# A fitted model's guesses for materials that may not exist (not simulated directly)

MnAs2ON4 (Pmma), (001) surface
functional: ML-r²SCAN
ionisation energy: 4.7 eV